These calculated values have been blurred a little, so none is exact

crystal  symmetry  system  theory  remark  result
hafnon (HfSiO4)  -  Si on Hf's site next to Si on Hf's site  approximate HSE06  -  binding energy (positive if they attract) (Si_Hf(0) + Si_Hf(+1) → Si_Hf–Si_Hf(+1)) 1.23 eV
α-Al2O3  -  Cl_O-Zr_Al complex  approximate HSE06  -  equilibrium binding energy at the valence band's top -0.09 eV
monoclinic ZrO2  P21/c  Sc_Zr substitution next to Si replacing a Zr atom  approximate HSE06  the host may rearrange around Sc_Zr–Si_Zr(+1)  binding energy for Sc_Zr(0) + Si_Zr(+1) → Sc_Zr–Si_Zr(+1) 0.16 eV
α-SnO  P4/nmm  F on O's site next to Na on Sn's site  approximate HSE06  -  binding energy (positive if they attract) (Fermi level at the valence band's top) 0.34 eV
4H-SiC  P63mc  1NN complex of the P_C substitutional defect with B substituting for C  approximate HSE06  -  binding energy with pair and constituents neutral 2.98 eV
rutile SnO2  P42/mnm  Ga substituting for Sn as a nearest neighbour of In occupying one Sn site  approximate HSE06  the host may rearrange around Ga_Sn–In_Sn(0)  binding energy of the pair in charge state 0 0.89 eV
bixbyite In2O3  -  W occupying one In site paired with a single In vacancy at nearest-neighbour distance  approximate HSE06  -  binding energy of the neutral pair 5.2 eV
wurtzite ZnO  -  substitutional Al on the Zn site and the S-on-O substitution side by side  approximate HSE06  -  binding energy (positive if they attract) (Fermi level at mid-gap) -0.17 eV
cubic InP  F-43m  single Se atom replacing P immediately neighbouring Zn substituting for In  approximate HSE06  -  neutral binding energy 2.07 eV
rutile TiO2  P42/mnm  oxygen vacancy beside aluminum at a titanium site  approximate HSE06  sensitive to the host's soft mode  binding energy, neutral complex from neutral partners 2.49 eV
α-quartz SiO2  -  complex of substitutional As on the Si sublattice and P on the Si site  approximate HSE06  -  fixed-charge binding energy for As_Si(+1) + P_Si(+1) → As_Si–P_Si(+2) -1.09 eV
cubic Y2O3  Ia-3  nitrogen at an oxygen site paired with a missing oxygen atom  approximate HSE06  N_O–v_O(+5) may not be converged  stabilization energy of the pair in N_O(+3) + v_O(+2) → N_O–v_O(+5) -1.24 eV
monoclinic HfO2  P21/c  titanium replacing a hafnium atom next to interstitial nitrogen  approximate HSE06  Ti_Hf–N_i can rearrange into a lower defect; N_i can rearrange into a lower defect  binding energy of the complex formed via Ti_Hf(0) + N_i(+2) → Ti_Hf–N_i(+2) 0.28 eV
A-La2O3  -  vacant La site and one Al atom in place of a host La atom on neighbouring sites  approximate HSE06  the host may rearrange around Al_La–v_La(0); Al_La–v_La can rearrange into a lower defect; the host may rearrange around v_La(0)  binding energy for all-neutral constituents 0.64 eV
wurtzite GaN  -  Be on Ga's site next to Sc on Ga's site  approximate HSE06  -  binding energy (positive if they attract) (Be_Ga(0) + Sc_Ga(0) → Be_Ga–Sc_Ga(0)) -0.03 eV
rutile GeO2  P42/mnm  As_Ge substitutional defect adjacent to As at a site normally held by Ge  approximate HSE06  -  neutral complex dissociation energy 1.02 eV
wurtzite AlN  P63mc  Li_Al-Mg_Al pair  approximate HSE06  -  charge-conserving binding energy for Li_Al(0) + Mg_Al(0) → Li_Al–Mg_Al(0) 0.53 eV
bulk 2H-MoS2  -  F on S's site next to Nb on Mo's site  approximate HSE06  -  complex binding energy for total charge 0 0.73 eV
HfZrO4  Pc  C_O-Si_Hf pair, an ordered alloy  approximate HSE06  the host may rearrange around C_O–Si_Hf(+6); C_O–Si_Hf(+6) may not be converged; the host may rearrange around C_O(+6); C_O(+6) may not be converged  binding energy at E_F = the host's own trapped hole's level 2.17 eV
bulk 2H-WSe2  -  Se monovacancy and the W vacancy on neighbouring sites  approximate HSE06  -  neutral-state association energy 2.39 eV
diamond (C)  -  vacancy on the C sublattice adjacent to the Mg-on-C substitution  approximate HSE06  -  complex binding energy for total charge +1 8.48 eV
rock-salt MgO  -  complex of F at an O site and the Mg vacancy  approximate HSE06  -  binding energy for all-neutral constituents 6.62 eV
diamond cubic Si  -  Se on the Si site paired with an O atom at an interstitial site  approximate HSE06  -  binding energy (positive if they attract) (Se_Si(+1) + O_i(0) → Se_Si–O_i(+1)) 0.58 eV
zinc-blende CdTe  -  P on Te's site next to a vacancy of Cd  approximate HSE06  P_Te–v_Cd(+3) can rearrange into a lower defect; P_Te–v_Cd can rearrange into a lower defect; the host may rearrange around P_Te(+1)  binding energy (positive if they attract) (P_Te(+1) + v_Cd(0) + 2 h⁺ → P_Te–v_Cd(+3)) 2.53 eV